Estimates from a network trained on simulations for possibly hypothetical materials (not calculations):

melt-quenched amorphous 49.3La2O3–28.4HfO2–22.4ZrO2 (mol%) / ML-r²SCAN+rVV10 (remark: a learned potential made the glass) / density 6.70 g/cm³
amorphous Mo92La8 oxide / ML-r²SCAN+rVV10 (remark: a learned potential made the glass) / density 4.76 g/cm³
melt-quenched amorphous Hf0.77Al0.23O0.754N0.754 / ML-r²SCAN+rVV10 (remark: a learned potential made the glass) / density 8.88 g/cm³
amorphous Al15In6Se30Te49 / ML-r²SCAN+rVV10 (remark: a learned potential made the glass) / density 5.07 g/cm³
melt-quenched amorphous 80.2Nb2O5–19.8PbO (mol%) / ML-r²SCAN+rVV10 (remark: a learned potential made the glass) / density 4.58 g/cm³
melt-quenched amorphous 72.4La2O3–17.2HfO2–10.3ZrO2 (mol%) / ML-r²SCAN+rVV10 (remark: a learned potential made the glass) / density 6.50 g/cm³
amorphous La36Ge15Ag27Te22 / ML-r²SCAN+rVV10 (remark: a learned potential made the glass) / density 6.89 g/cm³
melt-quenched amorphous Si0.66La0.26Sr0.05Hf0.03O0.891N0.619 / ML-r²SCAN+rVV10 (remark: a learned potential made the glass) / density 4.24 g/cm³